ML-r2SCAN+rVV10 gives In2Cu3Bi2AsSe2S4 (I4_1/a, No. 88) (T/K = 300) a phonon frequency below which 50% of the heat is carried of 22.6 cm^-1.

ML-r2SCAN+rVV10 predicts that C15H22O3 (P1, No. 1) has a predicted ∂E_g/∂(ln V) of 0.72 eV.